amorphous Hf69Si13Ge13Zr5 oxynitride with 44% N | ML-r2SCAN+rVV10 (remark: a learned potential made the glass) | Young's modulus of elasticity: 150 GPa